Estimates for ideal, clean interfaces

YNiSb(110) on top of PbSe(100)
functional: estimated r2SCAN+rVV10
work of separation per unit area: 1.26 J/m²

Cs2S(001) on top of BiOBr(001)
functional: estimated r2SCAN+rVV10
work of separation per unit area: 0.31 J/m²